* amorphous S51As40Ga9: an ML model of a learned potential dens. 3.3 g/cc
* amorphous Sb46Te23S16Si15: an ML model of a learned potential dens. 4.9 g/cc
* amorphous Ga22Te78: an ML model of a learned potential dens. 5.4 g/cc
* amorphous Sb31Te23Se23Si13Ge10: an ML model of a learned potential dens. 4.9 g/cc
* amorphous Se58Ge22Ga10S10: an ML model of a learned potential dens. 4.0 g/cc
* amorphous Si0.68Ta0.27Sr0.05O1.25N0.56: an ML model of a learned potential dens. 4.2 g/cc
* amorphous Al2O3–MgO–SiO2–Ta2O5 (24 mol% Al2O3, 46.7 mol% MgO, 20 mol% SiO2, 9.3 mol% Ta2O5): an ML model of a learned potential dens. 3.8 g/cc
* amorphous S87Ga9Ge4: an ML model of a learned potential dens. 2.2 g/cc
* amorphous As57Te25Se18: an ML model of a learned potential dens. 4.8 g/cc
* amorphous Se59S19Si15Ga7: an ML model of a learned potential dens. 3.3 g/cc
* amorphous Y0.55Si0.35Ta0.1O0.96N0.54: an ML model of a learned potential dens. 4.9 g/cc
* amorphous SrO–La2O3–SiO2 (51.5 mol% SrO, 17 mol% La2O3, 31.6 mol% SiO2): an ML model of a learned potential dens. 4.6 g/cc
* amorphous Si0.47Sr0.46Al0.07O1.08N0.29: an ML model of a learned potential dens. 3.6 g/cc
* amorphous Sc2O3–SiO2–TiO2 (33.3 mol% Sc2O3, 58.7 mol% SiO2, 8 mol% TiO2): an ML model of a learned potential dens. 3.0 g/cc
* amorphous Ta2O5–SiO2–MgO–Al2O3 (31.5 mol% Ta2O5, 56.4 mol% SiO2, 9.4 mol% MgO, 2.7 mol% Al2O3): an ML model of a learned potential dens. 4.6 g/cc
* amorphous La2O3–Al2O3–MgO (36.2 mol% La2O3, 36.2 mol% Al2O3, 27.6 mol% MgO): an ML model of a learned potential dens. 4.6 g/cc